Properties predicted by machine learning for possibly hypothetical materials (not calculations)

| compound | space group | functional | estimated band gap [eV] |
|---|---|---|---|
| In$_8$Sr$_3$ | Immm, #71 | ML-r²SCAN | 0.0 |
| Ag$_3$Au$_9$Ca$_8$Na$_4$ | R3m, #160 | ML-r²SCAN | 0.0 |
| KBeScSe3 | P4/mmm | ML-optB86b-vdW | 1.0 |
| Mg$_3$Na$_2$Te$_4$ | Ibam, #72 | ML-r2SCAN+rVV10 | 2.8 |